Estimates, from a fitted model

Table. ML-estimated thermal conductivity [W/(m K)].
HoAsSe is 2.38
MnSnP2 is 9.5
phosphorus(V) iodide is 0.79
rubidium copper trifluoride is 2.03
Cs₄CdI₆ is 0.368
NdAs3C3NClO13 is 1.80
Cd₀.₉₆Be₀.₀₄Te is 2.80
Al3P2H18Cl9O14 is 1.28
Na₃HoBi₂ is 1.41
Rb₂NaBiBr₆ is 0.355
Pnma Li3P0.85Nb0.15O4 is 3.71
La₂SrPtO₆ is 2.20
RbScMo₂O₈ is 2.48
R-3c Ca0.9Mg0.1CO3 is 2.86
Cd0.9Mn0.1S is 3.86
sodium hexafluoroplatinate(IV) (P4₂/mnm) is 1.88
Cd0.85Be0.15Se is 2.28
La₀.₀₁Yb₀.₉₉PO₄ is 5.2
CsKS₃ is 0.90
MgSnPAs is 4.65
LiCo2Br5 is 1.25
Cd₄SrS₅ is 1.81
Ba₂As₁.₆Bi₀.₄Se₅ is 0.476
Ba(RbO)₂ is 1.29
TlCs₉Se₅ is 0.433
Al2GeO5 is 8.5
ZrSbSe is 5.3
NaLaTi₁.₉₄C₀.₀₆O₆ is 2.03
Pbam V₄SnTe₄ is 1.70
ZrMn₄Al₈ is 13.5
Ba8La8Lu2Zn4O27 is 1.28
Ge0.98Ni0.02Se is 1.58